Surrogate-model predictions

Within estimated r2SCAN+rVV10, Fm-3m Ac(111) on Im-3m Ta(111) is found to have a separation work of 2.78 J m⁻². Within estimated r2SCAN+rVV10, P6₃/mmc K₃P(101̄0) on a R3̄m Ba₃V₂O₈(0001) substrate is found to have a separation work of 0.81 J m⁻². Pm3̄m Cu₃Au(110) on a Fm3̄m HfN(100) substrate was studied in estimated r2SCAN+rVV10, where its separation work equals 2.35 J m⁻². Within estimated r2SCAN+rVV10, P63/mmc Sr(10-11) on Immm V3B4(001) is found to have a separation work of 1.48 J m⁻². K(110) bonded to LaInO₃(001) was studied in estimated r2SCAN+rVV10 (remark: this method failed a lab check: a work of adhesion's change between two substrates), where its ideal work of separation (W_sep) equals 1.04 J m⁻². Pnma Co₂Si(101) on a Cmcm TiSi₂(010) substrate was studied in estimated r2SCAN+rVV10, where its separation work equals 4.75 J m⁻². Pm3̄m TiRu(111) on a P6₃/mmc Ti₂GaN(0001) substrate was studied in estimated r2SCAN+rVV10, where its separation work equals 4.74 J m⁻². Within estimated r2SCAN+rVV10, Au(111) bonded to AlN(112̄0) (remark: this method failed its lab check) is found to have an ideal work of separation (W_sep) of 1.34 J m⁻². Pm3̄n V₃Sn(110) on an I4/mmm WSi₂(001) substrate was studied in estimated r2SCAN+rVV10, where its separation work equals 5.4 J m⁻². P63/mmc WB2(0001) on Fm-3m CdF2(111) was studied in estimated r2SCAN+rVV10 (remark: this method failed a lab check: work of separation), where its separation work equals 1.49 J m⁻². P6₃/m Nb₃Se₄(112̄0) on a Cmcm TiSi₂(010) substrate was studied in estimated r2SCAN+rVV10, where its separation work equals 1.94 J m⁻². Within estimated r2SCAN+rVV10, Ir(001) bonded to LiTaO₃(112̄0) (remark: this method failed a lab check: a work of adhesion's change between two substrates) is found to have an ideal work of separation (W_sep) of 1.75 J m⁻². Within estimated r2SCAN+rVV10, Fm3̄m BaF₂(110) on a R3̄ Ba₂BiSbO₆(112̄0) substrate is found to have a separation work of 0.62 J m⁻². P3̄m1 ZrS₂(0001) on a R3̄m Bi₂Te₂Se(0001) substrate was studied in estimated r2SCAN+rVV10, where its separation work equals 0.24 J m⁻². I4/mmm WSi₂(001) on a C2/c LuNbO₄(010) substrate was studied in estimated r2SCAN+rVV10 (remark: this method failed a lab check: work of separation), where its separation work equals 1.18 J m⁻². Within estimated r2SCAN+rVV10, CoAl(110) bonded to SrF₂(111) (remark: this method failed a lab check: a work of adhesion's change between two substrates) is found to have an ideal work of separation (W_sep) of 0.44 J m⁻².